Properties predicted by machine learning for real and hypothetical materials (not simulated directly):

With ML-HSE, we obtain for amorphous Si<sub>0.57</sub>Y<sub>0.37</sub>Ti<sub>0.06</sub>O<sub>1.064</sub>N<sub>0.501</sub> (remark: a learned potential made the glass) a predicted gap with tail states of 3.65 eV.
With ML-r²SCAN, we obtain for amorphous 64.9SiO<sub>2</sub>–27.7Y<sub>2</sub>O<sub>3</sub>–7.4La<sub>2</sub>O<sub>3</sub> (mol%) (remark: a learned potential made the glass) a predicted gap with tail states of 4.58 eV.